Estimates for ideal, clean interfaces

| formula | theory | remark | interfacial work of separation [J m-2] |
|---|---|---|---|
| Sr(001) on ScB2(10−11) (aluminium diboride structure) | ML-predicted r²SCAN+rVV10 | this method has passed no lab check, and failed one on pairs that react | 1.6 |
| Ni(110) [Fm$\bar{3}$m]/Na$_{2}$Te(111) [Fm$\bar{3}$m] junction | ML-predicted r²SCAN+rVV10 | this method failed a lab check: work of separation | 1 |
| AuSn(0001) [P6$_{3}$/mmc]/Ra(110) [Im$\bar{3}$m] junction | ML-predicted r²SCAN+rVV10 | - | 2.1 |
| In(001) [I4/mmm]/Rb$_{2}$CaH$_{4}$(001) [I4/mmm] junction | ML-predicted r²SCAN+rVV10 | this method failed a lab check: work of separation | 0.4 |
| HfB$_{2}$(10$\bar{1}$1) [P6/mmm]/YbIn(110) [Pm$\bar{3}$m] junction | ML-predicted r²SCAN+rVV10 | - | 2.5 |
| ZrRh$_{3}$(111) [Pm$\bar{3}$m]/Ag$_{2}$BaS$_{2}$(0001) [P$\bar{3}$m1] junction | ML-predicted r²SCAN+rVV10 | this method failed a lab check: work of separation | 1.8 |
| Sr$_{3}$SiO(010) [Pnma]/BiVO$_{4}$(010) [Pbcn] junction | ML-predicted r²SCAN+rVV10 | - | 1.3 |
| ScNi$_{2}$(100) [Fd$\bar{3}$m]/ThGe(100) [Fm$\bar{3}$m] junction | ML-predicted r²SCAN+rVV10 | - | 2.7 |
| V(100) [Im$\bar{3}$m]/PdGe(011) [Pnma] junction | ML-predicted r²SCAN+rVV10 | - | 3.1 |
| ErAs(100) [Fm$\bar{3}$m]/Cu(110) [Fm$\bar{3}$m] junction | ML-predicted r²SCAN+rVV10 | - | 1.9 |
| BaNiO3(10-10)/SiC(110) (F-43m) | ML-predicted r²SCAN+rVV10 | - | 0.5 |
| Si$_{3}$N$_{4}$(10$\bar{1}$0) [P6$_{3}$/m]/Ca$_{3}$WO$_{6}$(10$\bar{1}$) [P2$_{1}$/c] junction | ML-predicted r²SCAN+rVV10 | - | 2.6 |
| CuSe$_{2}$(010) [Pnnm]/V$_{3}$B$_{4}$(001) [Immm] junction | ML-predicted r²SCAN+rVV10 | - | 3.2 |
| SnS(100) [Pnma]/TiO$_{2}$(101) [P4$_{2}$/mnm] junction | ML-predicted r²SCAN+rVV10 | - | 0.4 |
| HoAuSn(110) [F$\bar{4}$3m]/NaCl(100) [Fm$\bar{3}$m] junction | ML-predicted r²SCAN+rVV10 | - | 0.5 |
| BaAg$_{2}$(011) [Imma]/CoSi(110) [P2$_{1}$3] junction | ML-predicted r²SCAN+rVV10 | - | 1.9 |